Machine-learning estimates, not calculations

P4_12_12 SiO2(100) with a Fm-3m Cu(110) overlayer was studied in surrogate r²SCAN+rVV10 (remark: this method failed a lab check: work of separation), where its work of separation equals 2.14 J/m².